Surrogate-model predictions for real and hypothetical materials.

We ran ML-r²SCAN on IrNb on a-SiO<sub>2</sub> (remark: a learned potential made the glass; this method failed a lab check) and found that its effective workfunction Φ<sub>eff</sub> is 4.05 eV. We ran ML-r²SCAN on the Al_Ir + Ir_Al antisite pair in Ir<sub>4</sub>Al<sub>11</sub> (P-1, #2) (charge: 0) and found that its E<sub>f</sub> (close antisite pair) is 2.10 eV. We ran ML-r²SCAN+rVV10 on amorphous indium-germanium-tellurium-selenium (44 at.% In, 28 at.% Ge, 6 at.% Te and 22 at.% Se) (remark: a learned potential made the glass) and found that its E is 45.3 GPa. We ran ML-r²SCAN+rVV10 on the (010) surface of Sr<sub>2</sub>HfF<sub>8</sub> (Pnma, #62) and found that its valence band maximum below the vacuum level is 8.70 eV. We ran ML-r²SCAN on amorphous zirconium-yttrium (72 at.% Zr and 28 at.% Y) (remark: a learned potential made the glass) and found that its density ρ is 5.83 g/cc. We ran ML-r²SCAN on Pd<sub>3</sub>Zn<sub>3</sub>C (Fd-3m, #227) and found that its plasma energy ħω_p is 3.44 eV. When the neutral V<sub>Te</sub> defect in Hg<sub>6</sub>As<sub>2</sub>Te<sub>3</sub> (I-4m2, #119) (Te-rich) is calculated with ML-r²SCAN+rVV10, the defect formation energy is 1.28 eV. We ran ML-HSE on RbCrGeSe<sub>3</sub> (P2<sub>1</sub>/m, #11) and found that its predicted bandgap is 1.27 eV. When the (01-15) surface of LaZn2Si2N5 (R-3c) is calculated with an ML model of the study of adsorption in HSE06 (starting from r²SCAN's structures), the HSE06 ΔE<sub>ads</sub>(O) is 0.63 eV. We ran ML-r²SCAN on MgCdGe<sub>2</sub>Pd<sub>6</sub> (R-3, #148) and found that its predicted bandgap is 0.00 eV. When trirutile-type LiNbMoO<sub>6</sub> is calculated with ML-r²SCAN, the hole mass is 2.73 m0. We ran ML-r²SCAN+rVV10 on C<sub>4</sub>H<sub>6</sub>N<sub>6</sub>O<sub>3</sub> (C2/c, #15) and found that its hole mass is 8.3 m0.